Surrogate-model predictions

{"compound": "Hf0.5Zr0.5O2 in hafnia's polar orthorhombic form, with Hf and Zr in alternate (001) planes", "system": "nearest-neighbour configuration of Al occupying one Zr site and W at a site normally held by Hf", "method": "estimated HSE06", "remark": "shallow levels aren't counted", "transition level for -2/-4 relative to the VBM [eV]": 5.09}
{"compound": "monoclinic ZrO2", "system": "Hf on Zr's site next to interstitial Li", "method": "ML-HSE06", "remark": "shallow levels aren't counted", "transition level for +1/-1 relative to the VBM [eV]": 5.06}
{"compound": "α-quartz SiO2", "system": "B on Si's site next to Re on Si's site", "method": "ML-predicted HSE06", "remark": "shallow levels aren't counted", "+1/0 level relative to the VBM [eV]": 2.42}
{"compound": "monoclinic HfO2", "system": "F on O's site next to interstitial Li", "method": "surrogate HSE06", "remark": "shallow levels aren't counted", "transition level above valence band (+2/0) [eV]": 5.02}
{"compound": "β-Si3N4", "system": "substitutional Se on the N sublattice beside Ge in place of one Si atom", "method": "ML-estimated HSE06", "remark": "shallow levels aren't counted", "ε(+1/-1) − E_V [eV]": 3.69}
{"compound": "alpha-Al2O3", "space_group": "R-3c", "system": "Fe_Al-Cu_i pair", "method": "estimated HSE06", "remark": "shallow levels aren't counted", "location of ε(0/-1) above the valence band edge [eV]": 6.66}
{"compound": "ZB GaAs", "system": "one W atom in place of a host Ga atom immediately neighbouring In substituting for Ga", "method": "ML-predicted HSE06", "remark": "shallow levels aren't counted", "ε(0/-1) above the valence band maximum [eV]": 1.32}
{"compound": "wurtzite ZnO", "space_group": "P63mc", "system": "interstitial H beside substitutional Ti on the Zn sublattice", "method": "estimated HSE06", "remark": "shallow levels aren't counted", "E(+3/+2) − E_VBM [eV]": 1.92}
{"compound": "CaF2", "space_group": "Fm-3m", "system": "Se on the F sublattice adjacent to one Mn atom in place of a host Ca atom", "method": "ML-HSE06", "remark": "shallow levels aren't counted", "transition level for +1/0 relative to the VBM [eV]": 3.54}
{"compound": "zinc-blende AlAs", "system": "1NN complex of a single Sb atom replacing Al with Fe substituting for Al", "method": "surrogate HSE06", "remark": "shallow levels aren't counted", "E(0/-1) − E_VBM [eV]": 1.66}
{"compound": "InGaZnO4", "space_group": "P2/m", "system": "Mg_In-Na_In complex, an ordered alloy", "method": "estimated HSE06", "remark": "shallow levels aren't counted", "-1/-2 thermodynamic level (from VBM) [eV]": 1.03}
{"compound": "bixbyite Y2O3", "system": "Lu on Y's site next to a vacancy of Y", "method": "ML-estimated HSE06", "remark": "shallow levels aren't counted", "+1/0 ionization level above the VBM [eV]": 0.98}
{"compound": "bulk hexagonal BN", "system": "Al substituting for B next to Zr substituting for B", "method": "ML-estimated HSE06", "remark": "shallow levels aren't counted", "E(0/-1) − E_VBM [eV]": 4.14}
{"compound": "hexagonal GaN", "system": "Al on the Ga site paired with a Co_i interstitial", "method": "surrogate HSE06", "remark": "shallow levels aren't counted", "+2/+1 charge-state transition energy above the VBM [eV]": 1.34}
{"compound": "zinc-blende GaP", "system": "complex of I at a P site and a vacant Ga site", "method": "ML-HSE06", "remark": "shallow levels aren't counted", "(+1/0) level measured from the valence band maximum [eV]": 0.26}
{"compound": "rutile TiO2", "system": "nearest-neighbour configuration of substitutional Lu on the Ti site and the N_O substitutional defect", "method": "ML-predicted HSE06", "remark": "shallow levels aren't counted", "transition level for +4/+3 relative to the VBM [eV]": 1.57}
{"compound": "4H-SiC", "space_group": "P63mc", "system": "extra, interstitial F atom paired with interstitial N", "method": "ML-HSE06", "remark": "shallow levels aren't counted", "0/-1 level, VBM-referenced [eV]": 2.01}
{"compound": "2H-WS2", "space_group": "P63/mmc", "system": "complex of a W vacancy and a Na_i interstitial", "method": "ML-HSE06", "remark": "shallow levels aren't counted", "-1/-2 ionization level above the VBM [eV]": 0.82}
{"compound": "MgO", "space_group": "Fm-3m", "system": "C on O's site next to Li on Mg's site", "method": "estimated HSE06", "remark": "shallow levels aren't counted", "location of ε(0/-1) above the valence band edge [eV]": 3.05}
{"compound": "wurtzite AlN", "system": "complex of Sn at an Al site and a Mn_i interstitial", "method": "ML-predicted HSE06", "remark": "shallow levels aren't counted", "location of ε(+4/+3) above the valence band edge [eV]": 0.15}
{"compound": "diamond cubic Si", "space_group": "Fd-3m", "system": "Pt-on-Si substitution immediately neighbouring Pd on the Si sublattice", "method": "surrogate HSE06", "remark": "shallow levels aren't counted", "+1/0 level relative to the VBM [eV]": 0.27}
{"compound": "rutile GeO2", "space_group": "P42/mnm", "system": "As_O-Mn_Ge complex", "method": "surrogate HSE06", "remark": "shallow levels aren't counted", "(+2/+1) level measured from the valence band maximum [eV]": 1.37}
{"compound": "β-Ga2O3", "system": "nearest-neighbor pair of a Li_i interstitial and a Ga atom at an interstitial site", "method": "surrogate HSE06", "remark": "shallow levels aren't counted", "+2/0 ionization level above the VBM [eV]": 4.13}
{"compound": "cubic Sc2O3", "system": "Mo at a site normally held by Sc and the C_i defect on neighbouring sites", "method": "ML-predicted HSE06", "remark": "shallow levels aren't counted", "transition level for -1/-2 relative to the VBM [eV]": 4.9}